Q: What does ML-DFT-r2SCAN give for a dilute Ta solute in Zr (Im-3m)?
A: The heat of solution from its element is 0.61 eV.

Q: What does ML-DFT-r2SCAN give for Mn in dilute solid solution in In (indium) (P6_3/mmc)?
A: The heat of solution from its element is 0.53 eV.